Output of a DFT surrogate (not calculations).

crystal; functional; remark; energy of formation [eV/atom]
amorphous Si76Al14Ta10 oxide; ML-r2SCAN meta-GGA; a learned potential made the glass; -2.93